Estimates, from a fitted model

# ML-estimated forbidden gap [electron volts]; ML-estimated volume per atom [Å³]; ML-estimated modulus of compression [GPa]
Li2ZrBi2Mo3O12: 1.5, 12.01, 117
Cs2IrBr6: 1.4, 33.5, 12.1
Nd2Zr1.97Ti0.03O7: 4.6, 13.78, 164
Pb0.96Ag0.04Se (Fm-3m): 0.26, 28.6, 51
Mg3CrSb4: 0.45, 28.6, 43.3
In0.3Ga1.7HgSe4: 1.9, 25.7, 39.6
HfGe2Cl12: 4.5, 29.2, 10.0
Al1.9Ga0.1S3: 3.8, 17.92, 87
HS2NBr2O4: 3.1, 17.51, 11.3
Be0.9Zn2.1Sb2: 0.50, 21.9, 55
Na1.1Ag0.9RuO4: 1.2, 13.91, 46.3
K2Ge: 0.66, 37.3, 15.2
Y0.97Sc0.75As0.26S3: 1.8, 21.0, 72
Ag2NaS3Sb: 2.1, 22.8, 27.1
MgAg2GeS4: 2.7, 22.1, 58
Ca2ScInFe2Te7: 0.57, 28.9, 35.2